| crystal | symmetry | theory | static dielectric constant κ |
|---|---|---|---|
| Ba2LaBiS6 | C2/m | ML-DFT (r2SCAN) | 24.6 |
| LuMo5ReSe2S6 | P1 | ML-r²SCANh | 17.0 |
| TlCl | Pnma | ML-r²SCAN and r²SCAN+rVV10 | 18.8 |
| MgSnF6 | P-1 | ML-r²SCAN and HSE06 | 4.81 |
| MgZn2Cd2Se5 | I-4m2 | ML-r²SCAN and r²SCAN+rVV10 | 9.0 |
| Ca2Zr7O16 | R-3 | ML-hybrid DFT (HSE06) | 20.6 |
| CsTlZnF4 | P21/m | ML-DFT (r2SCAN) | 11.5 |
| MnAs2O4 | P42/mbc | ML-r²SCAN+U and HSE06 | 8.2 |
| Mg3TiO5 | Cmme | ML-PBE0 | 17.5 |
| PrEr3S6 | P21/m | ML-DFT (r2SCAN) | 15.4 |
| Sr2TiTa2MoO12 | P3 | ML-hybrid DFT (HSE06) | 17.9 |
| Sr3Ga2N4 | C2/m | ML-DFT (r2SCAN) | 16.9 |
| ScB3O6 | P-1 | ML-hybrid DFT (HSE06) | 6.8 |
| Ba2Ca4GeTe2F12 | I-4m2 | ML-DFT (r2SCAN) | 11.8 |
| La2HfO5 | Cmcm | ML-r²SCAN and HSE06 | 14.1 |
| La3Bi5O12 | P21 | ML-r²SCAN+U and HSE06 | 23.0 |
| Mg6MnBe2Cd3P8 | P-1 | ML-r²SCAN and r²SCAN+rVV10 | 21.5 |
| Li2ZnGeO4 | Pmn21 | ML-DFT (r2SCAN) | 6.7 |
| C6H8N4S | P312 | ML-DFT (r2SCAN) | 4.00 |
| Mg2ScAlO5 | R3m | ML-DFT (r2SCAN) | 10.1 |
| SrNi2(AsO4)2 | R-3 | ML-r²SCAN+U and HSE06 | 15.0 |
| PtZnCoF6 | C2/c | ML-r²SCAN+U and HSE06 | 5.89 |
| Lu4Be3O9 | Cm | ML-PBEsol+U | 13.7 |
| CsScTe2 | R-3m | ML-DFT (r2SCAN) | 14.6 |